# Output of a DFT surrogate for possibly hypothetical materials (not simulated directly)

Task: estimate the ML-r2SCAN+U result for FeAlBO4 (space group Pnma).
Answer: bulk modulus B 190 GPa

Task: estimate the ML-r2SCAN+rVV10 result for Y6ScS8 (space group Fm-3m).
Answer: bulk modulus B 90 GPa

Task: estimate the ML-r2SCAN meta-GGA result for Ba2ZrO4 (space group P21/c).
Answer: bulk modulus B 69 GPa

Q: What does ML-r2SCAN meta-GGA give for ZrTa6Mo5 (space group Immm)?
A: The bulk modulus B is 217 GPa.

Q: What does ML-r2SCAN meta-GGA give for Mn8Co8SiSn (space group I4/mmm)?
A: The bulk modulus B is 183 GPa.

Q: What does ML-r2SCAN meta-GGA give for Pd7CdAl2 (space group I4/mmm)?
A: The bulk modulus B is 154 GPa.

Task: estimate the ML-r2SCAN+rVV10 result for RbTaW2Se6 (space group P-62m).
Answer: bulk modulus B 41.5 GPa

Task: estimate the ML-r2SCAN+D4 result for ZnZrSe3 (space group P-3m1).
Answer: bulk modulus B 34.2 GPa

Q: What does ML-r2SCAN meta-GGA give for LaCoCuIn (space group R3m)?
A: The bulk modulus B is 70 GPa.

Q: What does ML-r2SCAN meta-GGA give for Mo3FeNi2C (space group Fd-3m)?
A: The bulk modulus B is 260 GPa.

Q: What does ML-r2SCAN+U+rVV10 give for potassium bromate (KBrO3) (space group R3m)?
A: The bulk modulus B is 27.4 GPa.

Task: estimate the ML-r2SCAN meta-GGA result for HfTi29Nb21PdRh7 (space group P4/mmm).
Answer: bulk modulus B 154 GPa

Task: estimate the ML-r2SCAN meta-GGA result for GdNbSiN4 (space group Pnma).
Answer: bulk modulus B 181 GPa

Q: What does ML-r2SCAN meta-GGA give for DyScGa5 (space group P4/mmm)?
A: The bulk modulus B is 78 GPa.

Q: What does ML-r2SCAN meta-GGA give for Ba4Zn4B4Ir2Rh5 (space group P-1)?
A: The bulk modulus B is 82 GPa.

Q: What does ML-r2SCAN meta-GGA give for Sc9MnSn3RhS (space group Pmc21)?
A: The bulk modulus B is 78 GPa.